A machine-learned model estimated all of the following values to approximate the stated functional; they are not calculations or measurements. Some random noise has been added.

Modelling the Ru(0001)/rock salt-type TaN(001) stack with Cr at 2.1 atoms per nm² between the layers (remark: this method has passed no lab check, and failed one on pairs that react) with ML-estimated r²SCAN+rVV10, one finds that the film-substrate work of separation (including relaxation, with the impurity remaining on the surface where it is more stable) is about 4.5 J m⁻².
For RuAl(110) deposited over S at 3.2 atoms per nm² on MoB2(10-14) (remark: this method has passed no lab check, and failed one on pairs that react), the ML-estimated r²SCAN+rVV10 film-substrate work of separation (including relaxation, with the impurity remaining on the surface where it is more stable) is 1.9 J m⁻².
Density functional theory with ML-estimated r²SCAN+rVV10 puts the work of separation (relaxed separated slabs minus the joined interface, per unit area, with the impurity on its preferred side) for Cu(111) on corundum-type In2O3(0001) with a sheet density of 6.4e14 H atoms per cm² where the two meet (remark: this method failed a lab check: a work of adhesion's change between two substrates) at 1.02 J m⁻².
Our ML-estimated r²SCAN+rVV10 estimate of the work of separation (relaxed, with the impurity staying on whichever surface gives the lower energy) for a layer of AgMg(110) on a substrate of Mg-ended MgB2(0001) with 7.8 atoms of S per square nanometre sandwiched between them (remark: this method has passed no lab check, and failed one on pairs that react) is about 1.7 J m⁻².
The ML-estimated r²SCAN+rVV10 value of the separation energy per unit area (after relaxation, impurity kept on the side that minimizes the energy) for a film of W(110) on IrO2(100) with 9.4 H atoms per square nanometre at the interface (remark: this method has passed no lab check, and failed one on pairs that react) is 3.7 J m⁻².
Based on ML-estimated r²SCAN+rVV10, the work of adhesion (energy per area to part the interface into relaxed surfaces, leaving the impurity where the energy is lower) for an interface holding 7.3e14 Ti atoms per square centimetre between Cu(111) and MoO2(100) (remark: this method has passed no lab check, and failed one on pairs that react) is estimated at 2.0 J m⁻².
[ML-estimated r²SCAN+rVV10] The work of separation after relaxation for Ga-ended Ti2GaC(0001) coated with Pt(111), with F at a dose of 1.1e15 cm^-2 at the boundary (remark: this method has passed no lab check, and failed one on pairs that react) is about 2.1 J m⁻².
The interfacial work of separation for Zn(0001) on HfSi(111) with 3.1e14 S atoms per square centimetre between them (remark: this method has passed no lab check, and failed one on pairs that react), according to ML-estimated r²SCAN+rVV10, is 1.11 J m⁻².
Q: What is the ML-estimated r²SCAN+rVV10 work of adhesion (energy per area to part the interface into relaxed surfaces, leaving the impurity where the energy is lower) for Ir(001) deposited over Cr at a coverage of 1/2 ML on LiYF4(112) (remark: this method failed a lab check: a work of adhesion's change between two substrates)? A: about 0.9 J m⁻².
ML-estimated r2SCAN meta-GGA predicts the interfacial work of separation (both surfaces relaxed, impurity retained by the one that binds it more strongly) for CoAl(110) deposited over a sheet density of 8.0e14 O atoms per cm² on rutile-type TiO2(101) (remark: not checked against measurements) to be about 1.05 J m⁻².
In the case of Pb(001)/Si-ended Mo3Si(110) with Mg at a coverage of 0.88 ML between film and substrate (remark: not checked against measurements), the relaxed separation work (lower of the values for leaving the impurity on the film or on the substrate) from ML-estimated r2SCAN meta-GGA is 1.0 J m⁻².
Here the relaxed adhesion energy (work per area to split the interface, minimized over which surface keeps the impurity) for the Ta(110)/MgO(110) boundary decorated with 12.6 Al atoms per square nanometre (remark: this method failed a lab check: a work of adhesion's change between two substrates) is given by ML-estimated r²SCAN+rVV10 as about 2.1 J m⁻².
Note that the ML-estimated r2SCAN meta-GGA relaxed interfacial work of separation for Nb(110) on GaN(10-10) with O at 0.89 monolayer coverage between them (remark: not checked against measurements) is 0.98 J m⁻².
For the separation energy per unit area (after relaxation, impurity kept on the side that minimizes the energy) of Cu(001) bonded to VSi-ended V3Si(001) with a sheet density of 4.6e14 B atoms per cm² in between (remark: not checked against measurements), ML-estimated r2SCAN meta-GGA yields about 3.6 J m⁻².
